{"compound": "CdSbPS", "space_group": "R3m, No. 160", "method": "ML-r2SCAN+rVV10 and r2SCAN", "highest thickness-shear piezoelectric coupling K² [%]": 1.3}
{"compound": "CsCdCl3", "space_group": "P3121, No. 152", "method": "ML-r2SCAN+rVV10 and r2SCAN", "highest thickness-shear piezoelectric coupling K² [%]": 0.6}
{"compound": "Sr4Sb2O", "space_group": "I4mm, No. 107", "method": "ML-r2SCAN+rVV10 and r2SCAN", "highest thickness-shear piezoelectric coupling K² [%]": 11.3}
{"compound": "MgAu2(HfO4)4", "space_group": "Fdd2", "method": "ML-r2SCAN", "highest thickness-shear piezoelectric coupling K² [%]": 2.1}